Estimated by a model fitted to DFT

| crystal | space group | system | functional | remark | result |
|---|---|---|---|---|---|
| α-Al2O3 | - | O at an interstitial site immediately neighbouring the C_O substitutional defect | ML-predicted HSE06 | shallow levels aren't counted | transition level below conduction band (-2/-4) 2.52 eV |
| diamond cubic Si | - | 1NN complex of Ge substituting for Si with Ag substituting for Si | ML-estimated HSE06 | - | complex binding energy, Ag_Si(-1) + Ge_Si(0) → Ag_Si–Ge_Si(-1) 0.11 eV |
| monoclinic HfO2 | P21/c | B_Hf-F_O complex | ML-estimated HSE06 | - | complex binding energy for total charge 0 0.89 eV |
| bixbyite In2O3 | - | Pt interstitial in charge state 0 | ML-estimated r2SCAN | - | rate-limiting migration barrier 1.38 eV |
| wurtzite BeO | P63mc | single O vacancy and C on the Be sublattice side by side | ML-estimated HSE06 | - | binding energy for E_F pinned at the valence band's top -2.24 eV |
| β-Ga2O3 | - | Ag in place of one Ga atom next to F at an O site | ML-estimated HSE06 | - | binding energy (positive if they attract) (Ag_Ga(0) + F_O(+1) → Ag_Ga–F_O(+1)) 0.63 eV |
| SiC | P63mc | interstitial As diffusion, 4H, charge -1 | ML-r2SCAN | - | migration barrier 1.89 eV |
| wurtzite GaN | P63mc | Hf on Ga's site next to interstitial H | ML-predicted HSE06 | - | binding energy of the complex formed via Hf_Ga(+1) + H_i(+1) → Hf_Ga–H_i(+2) -0.27 eV |
| α-quartz GeO2 | - | complex of magnesium on the germanium site and phosphorus at a germanium site | estimated HSE06 | - | complex binding energy with E_F at mid-gap 1.81 eV |
| α-Ge | - | interstitial N next to interstitial O | ML-estimated HSE06 | shallow levels aren't counted | energy of the +1/0 transition above the valence band top 0.61 eV |
| monoclinic ZrO2 | - | S on O's site next to Y on Zr's site | ML-predicted HSE06 | shallow levels aren't counted | +3/+1 level relative to the VBM 1.62 eV |
| zinc-blende InP | - | complex of Mo in place of one In atom and Sn substituting for In | ML-estimated HSE06 | shallow levels aren't counted | ε(+3/+2) referenced to the valence band edge 0.18 eV |
| zinc-blende SiGe | F-43m | Bi-on-Ge substitution and interstitial H side by side, an ordered alloy | ML-predicted HSE06 | - | reaction energy gain for Bi_Ge(+1) + H_i(-1) → Bi_Ge–H_i(0) 0.71 eV |
| zinc-blende BAs | - | Br in place of one As atom paired with a Ti_B substitution | ML-HSE06 | - | neutral complex dissociation energy 0.91 eV |
| 2H-MoS2 | - | Mg substituting for Mo beside a Cl atom occupying a S site | ML-estimated HSE06 | - | stabilization energy of the pair in Cl_S(0) + Mg_Mo(-3) → Cl_S–Mg_Mo(-3) 1.25 eV |
| HfZrO4 | Pc | Al replacing a Zr atom paired with Hf substituting for O, an ordered alloy | ML-HSE06 | shallow levels aren't counted | E(-1/-2) − E_VBM 5.04 eV |
| wurtzite AlN | P63mc | single C interstitial in the first coordination shell of the Ge-on-Al substitution | surrogate HSE06 | shallow levels aren't counted | (-1/-3) level measured from the valence band maximum 5.33 eV |
| α-quartz SiO2 | - | Ag_Si-Sc_Si complex | estimated HSE06 | - | complex binding energy, Ag_Si(0) + Sc_Si(-1) → Ag_Si–Sc_Si(-1) 1.08 eV |
| YOF | - | vacancy-assisted W on Y sites (with V_Y) carrying total charge 0, rhombohedral | ML-predicted HSE06 | - | migration enthalpy 3.62 eV |